Estimated by a model fitted to DFT

Formula, Functional, Remark, Work of separation W_sep [J/m^2]
orthorhombic Y3Ge5(001) with a tetragonal YSi2(001) overlayer, ML-predicted r2SCAN+rVV10, -, 2.27
Ga2O3(010) (β-gallia type)–CuPd(110) interface, ML-predicted r2SCAN+rVV10, this method failed a lab check: a work of adhesion's change between two substrates, 1.87
P-4m2 InGaAs2(112) [zincblende (110)] on Cmme Pb2OClF(010), ML-predicted r2SCAN+rVV10, -, 0.53
tetragonal ZnF2(110) with a hexagonal NbN(10-10) overlayer, ML-predicted r2SCAN+rVV10, this method failed a lab check: work of separation, 0.96
rhombohedral InBO3(10-14) with a rhombohedral FeBO3(0001) overlayer, ML-predicted r2SCAN+rVV10, -, 0.74
Au(111) on MgTiO3(10−14) (ilmenite structure), ML-predicted r2SCAN+rVV10, this method failed a lab check: a work of adhesion's change between two substrates, 0.68
hexagonal CaIn2P2(0001) with a cubic Rb2PtCl6(110) overlayer, ML-predicted r2SCAN+rVV10, -, 0.6
orthorhombic ZrSi2(021) with an orthorhombic ZrGe2(021) overlayer, ML-predicted r2SCAN+rVV10, -, 2.97
tetragonal NbAs(001) with an orthorhombic Pd2B(101) overlayer, ML-predicted r2SCAN+rVV10, -, 3.85
cubic Ir3Ge7(110) with a cubic HoRh(110) overlayer, ML-predicted r2SCAN+rVV10, -, 2.93
tetragonal AgInTe2(001) with an orthorhombic LaRh(010) overlayer, ML-predicted r2SCAN+rVV10, this method failed a lab check: work of separation, 1.92
Pnma Co2Si(100) on Fm-3m Au(110), ML-predicted r2SCAN+rVV10, -, 3.03
Pm-3m RuAl(110) on Pmn21 Cu2CdSiSe4(010), ML-predicted r2SCAN+rVV10, this method failed a lab check: work of separation, 1.49
Cmce LaOS(110) on P-3m1 La2O2S(0001), ML-predicted r2SCAN+rVV10, -, 0.78
rhombohedral RbLaS2(0001) with a hexagonal Ta5N6(0001) overlayer, ML-predicted r2SCAN+rVV10, this method failed a lab check: work of separation, 0.23
Im-3m Na(110) on R-3m RbSmSe2(10-14), ML-predicted r2SCAN+rVV10, this method failed a lab check: work of separation, 0.47
hexagonal VP(10-10) with a cubic InTe(100) overlayer, ML-predicted r2SCAN+rVV10, -, 0.97
Ag(001) on B-ended YB2(0001) (aluminium diboride structure), ML-predicted r2SCAN+rVV10, "this method has passed no lab check, and failed one on pairs that react", 3.07
rhombohedral Sr3V2O8(0001) with a cubic HfIr3(111) overlayer, ML-predicted r2SCAN+rVV10, this method failed a lab check: work of separation, 1.37
SiC(10−10) (4H type)–Sr(001) interface, ML-predicted r2SCAN+rVV10, this method failed its lab check, 2.22
I41/amd Sn(101) on C2/m CuAl(11-2), ML-predicted r2SCAN+rVV10, -, 1.69
cubic AlAs(100) with a tetragonal PrOI(001) overlayer, ML-predicted r2SCAN+rVV10, -, 0.35
tetragonal TaO2(100) with a hexagonal WC(11-20) overlayer, ML-predicted r2SCAN+rVV10, -, 4.57
Fe(110) on ScPO4(100) (zircon structure), ML-predicted r2SCAN+rVV10, this method failed a lab check: a work of adhesion's change between two substrates, 0.99